# Predictions of a model fitted to DFT for known or invented materials (not simulated directly)

Within ML-HSE06 with spin–orbit coupling, GaSb/In0.3125Al0.6875As0.4375Sb0.5625 on InP(001) (remark: this method failed a lab check) is found to have a conduction band offset E_c(In0.3125Al0.6875As0.4375Sb0.5625) − E_c(GaSb) of 0.07 eV.
Within ML-HSE06 with spin–orbit coupling, the Al0.125Ga0.875As0.4375Sb0.5625/Zn0.5625Cd0.1875Mg0.25Se heterojunction (substrate: InP(001)) (remark: this method failed a lab check) is found to have a conduction band offset E_c(Zn0.5625Cd0.1875Mg0.25Se) − E_c(Al0.125Ga0.875As0.4375Sb0.5625) of -0.13 eV.
Hg0.3125Cd0.6875Te/Cd0.125Mg0.875Te on CdTe(001) was studied in ML-HSE06 with spin–orbit coupling (remark: this method failed a lab check), where its conduction band offset E_c(Cd0.125Mg0.875Te) − E_c(Hg0.3125Cd0.6875Te) equals 1.26 eV.
Within ML-HSE06 with spin–orbit coupling, the ZnS1−xTex (x = 0.5)/GaAs1−xPx (x = 0.75) heterojunction (substrate: GaP(001)) (remark: this method failed a lab check) is found to have a conduction band offset E_c(GaAs0.25P0.75) − E_c(ZnS0.5Te0.5) of 0.01 eV.
the InxAl1−xAs (x = 0.625)/Al0.3125Ga0.6875As0.4375Sb0.5625 heterojunction (substrate: GaAs(001)) was studied in ML-HSE06 with spin–orbit coupling (remark: this method failed a lab check), where its conduction band offset E_c(Al0.3125Ga0.6875As0.4375Sb0.5625) − E_c(In0.625Al0.375As) equals 0.38 eV.
the CdSe/HgxZn1−xTe (x = 0.0625) heterojunction (substrate: InP(001)) was studied in ML-HSE06 with spin–orbit coupling (remark: this method failed a lab check), where its conduction band offset E_c(Hg0.0625Zn0.9375Te) − E_c(CdSe) equals 1.41 eV.
the InAs1−xPx (x = 0.5)/InAs1−xPx (x = 0.6875) heterojunction (substrate: InP(001)) was studied in ML-HSE06 with spin–orbit coupling (remark: this method failed a lab check), where its conduction band offset E_c(InAs0.3125P0.6875) − E_c(InAs0.5P0.5) equals 0.08 eV.
Within ML-HSE06 with spin–orbit coupling, the InAs1−xPx (x = 0.75)/AlxGa1−xAs (x = 0.9375) heterojunction (substrate: InAs(001)) (remark: this method failed a lab check) is found to have a conduction band offset E_c(Al0.9375Ga0.0625As) − E_c(InAs0.25P0.75) of 0.48 eV.
Within ML-HSE06 with spin–orbit coupling, the AlAs1−xPx (x = 0.8125)/AlAs1−xPx (x = 0.5) heterojunction (substrate: GaAs(001)) (remark: this method failed a lab check) is found to have a conduction band offset E_c(AlAs0.5P0.5) − E_c(AlAs0.1875P0.8125) of 0.14 eV.
the Si0.875Ge0.0625Sn0.0625/Si1−xSnx (x = 0.03125) heterojunction (substrate: Si0.5625Ge0.4375(001)) was studied in ML-HSE06 with spin–orbit coupling (remark: this method failed a lab check), where its conduction band offset E_c(Si0.96875Sn0.03125) − E_c(Si0.875Ge0.0625Sn0.0625) equals -0.12 eV.
the InxGa1−xP (x = 0.3125)/AlAs heterojunction (substrate: In0.0625Al0.9375As0.5P0.5(001)) was studied in ML-HSE06 with spin–orbit coupling (remark: this method failed a lab check), where its conduction band offset E_c(AlAs) − E_c(In0.3125Ga0.6875P) equals -0.26 eV.
Within ML-HSE06 with spin–orbit coupling, In0.3125Ga0.6875N/Al0.0625Ga0.9375N on In0.25Ga0.75N(0001) (remark: this method failed a lab check) is found to have a conduction band offset E_c(Al0.0625Ga0.9375N) − E_c(In0.3125Ga0.6875N) of 0.73 eV.
the InxAl1−xAs (x = 0.1875)/Zn0.5625Cd0.1875Mg0.25Se heterojunction (substrate: InP(001)) was studied in ML-HSE06 with spin–orbit coupling (remark: this method failed a lab check), where its conduction band offset E_c(Zn0.5625Cd0.1875Mg0.25Se) − E_c(In0.1875Al0.8125As) equals -0.34 eV.
Within ML-HSE06 with spin–orbit coupling, In0.5625Al0.4375As0.3125Sb0.6875/In0.625Al0.375As0.75Sb0.25 on InAs(001) (remark: this method failed a lab check) is found to have a conduction band offset E_c(In0.625Al0.375As0.75Sb0.25) − E_c(In0.5625Al0.4375As0.3125Sb0.6875) of -0.41 eV.
the AlAs1−xSbx (x = 0.75)/InAs heterojunction (substrate: GaSb(110)) was studied in ML-HSE06 with spin–orbit coupling (remark: this method failed a lab check), where its conduction band offset E_c(InAs) − E_c(AlAs0.25Sb0.75) equals -1.35 eV.
Within ML-HSE06 with spin–orbit coupling, the MgS/Al0.4375Ga0.5625As0.75Sb0.25 heterojunction (substrate: ZnSe(001)) (remark: this method failed a lab check) is found to have a conduction band offset E_c(Al0.4375Ga0.5625As0.75Sb0.25) − E_c(MgS) of -0.14 eV.
the In0.375Ga0.625As0.375Sb0.625/In0.375Al0.625As0.375Sb0.625 heterojunction (substrate: GaSb(001)) was studied in ML-HSE06 with spin–orbit coupling (remark: this method failed a lab check), where its conduction band offset E_c(In0.375Al0.625As0.375Sb0.625) − E_c(In0.375Ga0.625As0.375Sb0.625) equals 0.64 eV.
Within ML-HSE06 with spin–orbit coupling, Si0.59375Ge0.40625/AlAs0.25P0.75 on GaAs(001) (remark: this method failed a lab check) is found to have a conduction band offset E_c(AlAs0.25P0.75) − E_c(Si0.59375Ge0.40625) of -0.02 eV.
the Zn0.625Cd0.375S0.8125Se0.1875/In0.1875Al0.625Ga0.1875P heterojunction (substrate: Ge(110)) was studied in ML-HSE06 with spin–orbit coupling (remark: this method failed a lab check), where its conduction band offset E_c(In0.1875Al0.625Ga0.1875P) − E_c(Zn0.625Cd0.375S0.8125Se0.1875) equals 0.38 eV.
Within ML-HSE06 with spin–orbit coupling, the Al0.3125Ga0.6875As0.9375P0.0625/Hg0.1875Mg0.8125S0.75Se0.25 heterojunction (substrate: AlAs0.5P0.5(001)) (remark: this method failed a lab check) is found to have a conduction band offset E_c(Hg0.1875Mg0.8125S0.75Se0.25) − E_c(Al0.3125Ga0.6875As0.9375P0.0625) of -0.56 eV.
Within ML-HSE06 with spin–orbit coupling, the AlxGa1−xSb (x = 0.3125)/InxAl1−xP (x = 0.625) heterojunction (substrate: GaSb(001)) (remark: this method failed a lab check) is found to have a conduction band offset E_c(In0.625Al0.375P) − E_c(Al0.3125Ga0.6875Sb) of -0.35 eV.
the InxGa1−xAs (x = 0.5625)/In0.6875Al0.125Ga0.1875As heterojunction (substrate: InP(001)) was studied in ML-HSE06 with spin–orbit coupling (remark: this method failed a lab check), where its conduction band offset E_c(In0.6875Al0.125Ga0.1875As) − E_c(In0.5625Ga0.4375As) equals 0.07 eV.
Within ML-HSE06 with spin–orbit coupling, the Cd0.5Mg0.5Se0.75Te0.25/Hg0.3125Zn0.6875S0.0625Te0.9375 heterojunction (substrate: ZnTe(001)) (remark: this method failed a lab check) is found to have a conduction band offset E_c(Hg0.3125Zn0.6875S0.0625Te0.9375) − E_c(Cd0.5Mg0.5Se0.75Te0.25) of 0.03 eV.
the Si1−xGex (x = 0.5)/In0.0625Al0.4375Ga0.5P heterojunction (substrate: Ge(110)) was studied in ML-HSE06 with spin–orbit coupling (remark: this method failed a lab check), where its conduction band offset E_c(In0.0625Al0.4375Ga0.5P) − E_c(Si0.5Ge0.5) equals 0.19 eV.
Within ML-HSE06 with spin–orbit coupling, the InxGa1−xP (x = 0.125)/GaAs heterojunction (substrate: InP(001)) (remark: this method failed a lab check) is found to have a conduction band offset E_c(GaAs) − E_c(In0.125Ga0.875P) of -0.22 eV.
Within ML-HSE06 with spin–orbit coupling, the In0.0625Al0.625Ga0.3125N/InxAl1−xN (x = 0.25) heterojunction (substrate: GaN(10−10)) (remark: this method failed a lab check) is found to have a conduction band offset E_c(In0.25Al0.75N) − E_c(In0.0625Al0.625Ga0.3125N) of -0.41 eV.
GaAs0.75P0.25/Al0.125Ga0.875As on In0.25Al0.75As(001) was studied in ML-HSE06 with spin–orbit coupling (remark: this method failed a lab check), where its conduction band offset E_c(Al0.125Ga0.875As) − E_c(GaAs0.75P0.25) equals -0.05 eV.
the GaAs/Al0.5Ga0.5As0.625Sb0.375 heterojunction (substrate: InP(110)) was studied in ML-HSE06 with spin–orbit coupling (remark: this method failed a lab check), where its conduction band offset E_c(Al0.5Ga0.5As0.625Sb0.375) − E_c(GaAs) equals 0.77 eV.
Zn0.4375Cd0.5625Se/InAs0.875Sb0.125 on GaSb(001) was studied in ML-HSE06 with spin–orbit coupling (remark: this method failed a lab check), where its conduction band offset E_c(InAs0.875Sb0.125) − E_c(Zn0.4375Cd0.5625Se) equals -0.48 eV.
Within ML-HSE06 with spin–orbit coupling, the AlxGa1−xSb (x = 0.1875)/AlAs heterojunction (substrate: InP(001)) (remark: this method failed a lab check) is found to have a conduction band offset E_c(AlAs) − E_c(Al0.1875Ga0.8125Sb) of -0.34 eV.
Within ML-HSE06 with spin–orbit coupling, the Zn0.875Mg0.125S0.9375Te0.0625/GaAs1−xPx (x = 0.0625) heterojunction (substrate: GaP(001)) (remark: this method failed a lab check) is found to have a conduction band offset E_c(GaAs0.9375P0.0625) − E_c(Zn0.875Mg0.125S0.9375Te0.0625) of -0.02 eV.
the InAs/In0.25Ga0.75As0.3125Sb0.6875 heterojunction (substrate: GaSb(110)) was studied in ML-HSE06 with spin–orbit coupling (remark: this method failed a lab check), where its conduction band offset E_c(In0.25Ga0.75As0.3125Sb0.6875) − E_c(InAs) equals 0.50 eV.